ordered Rb2Si0.4Sn0.6Se2S (space group #2) was studied in ML-HSE06 hybrid DFT, where its estimated E_gap equals 3.0 eV. Within ML-r2SCAN meta-GGA, the (20-21) surface plane of MoV64Si31C32 (space group #187) is found to have a workfunction of 4.3 eV. A neutral N vacancy in hafnium gold nitride Hf3AuN (space group #63) (μ_N at the N-rich limit) was studied in ML-r2SCAN meta-GGA, where its formation energy E_f equals 4.6 eV. Within ML-HSE06 hybrid DFT, the cesium manganese selenide Cs2MnSe2 (space group #72) is found to have an electronic contribution to the dielectric constant of 3.9.